A machine-learned model estimated all of the following values to approximate the stated functional; they are not calculations or measurements. Some random noise has been added.

The ML-HSE06 binding energy (separated minus paired, all defects neutral) for a single Cu atom replacing Si immediately neighbouring one Fe atom in place of a host Si atom in silicon is 0.6 eV.
The value we adopt for the ML-HSE06 binding energy (neutral pair relative to its separate neutral parts, positive if bound) of a defect pair in SiGe, ordered as zinc blende (the real alloy is random) with In occupying one Si site next to the Pt_i defect is 1.13 eV.
This section concerns Re occupying one Ge site and substitutional Cu on neighbouring sites in germanium (remark: all defects neutral), whose pairwise binding energy in ML-HSE06 is 0.65 eV.
Q: What is the ML-HSE06 trap binding energy (last interstitial only, all species neutral, positive if trapped) for a monovacancy with two Be substituted in its first shell in germanium with Fe at an interstitial site attached? A: 2.87 eV.
Modelling a complex of Ta substituting for Si and an extra Al atom between lattice sites at nearest-neighbour separation in SiGe with ML-HSE06, one finds that the binding energy (energy released when two neutral defects form a neutral pair) is 1.5 eV.
The short answer is that the ML-HSE06 neutral-state binding energy for the nearest-neighbour pair of Nb at a site normally held by Si and the Li-on-Si substitution in Si (Fd-3m) is 3.1 eV.
The short answer is that the ML-HSE06 pair dissociation energy (energy needed to split the neutral pair into isolated neutral defects) for a defect pair in Si with an interstitial Zr atom next to one Au atom in an interstitial position is about 1.0 eV.
When one Li atom in place of a host Si atom and Sn occupying one Ge site side by side in SiGe (F-43m) is treated with ML-HSE06, the pair binding strength (energy by which the neutral pair lies below its separate neutral constituents) is 0.7 eV.
In ML-HSE06, the interstitial trapping energy (energy before capture minus energy after, neutral charge states throughout) associated with a single Na interstitial held at the N4V cluster in Ge (Fd-3m) is 3.4 eV.
For reference, the ML-HSE06 interstitial-to-cluster binding energy for the Be3V cluster in Si after capturing a single Na interstitial (remark: all defects neutral) is about 3.8 eV.
If you need the neutral-state binding energy for germanium with one Cu atom in place of a host Ge atom sitting right next to an interstitial B atom, ML-HSE06 gives 2.68 eV.
Here the binding energy (cost of moving the two defects far apart, all species neutral) for the nearest-neighbour configuration of the W interstitial and Bi at a site normally held by Si in silicon is given by ML-HSE06 as -0.2 eV.
With ML-HSE06, the binding energy (separated minus paired, all defects neutral) for one La atom in place of a host Si atom in the first coordination shell of H at an interstitial site in Si is about 2.49 eV.
ML-HSE06 | interstitial Pd paired with interstitial Zn at nearest-neighbour distance in Si (Fd-3m) (remark: all defects neutral) | binding energy | 0.97 eV
The predicted pair binding energy (neutral charge states, negative if unbound) for the first-neighbour pair formed by Mg substituting for Ge and Be occupying one Ge site in germanium, using ML-HSE06, is 0.9 eV.
ML-HSE06 | silicon containing an extra Sc atom between lattice sites and one Pd atom in an interstitial position as nearest neighbours | pair stabilization energy (energy saved by combining two neutral defects into a neutral complex) | 0.91 eV
Our ML-HSE06 estimate of the pair binding strength (energy by which the neutral pair lies below its separate neutral constituents) for a single Na atom replacing Ge and S on a host lattice site in adjacent positions in the Ge (Fd-3m) lattice is 3.0 eV.
We consider a substitutional Mo atom and the P_Si substitutional defect in adjacent positions in the Si (Fd-3m) lattice, for which the ML-HSE06 association energy (energy released on pairing, with all species neutral) is 1.9 eV.
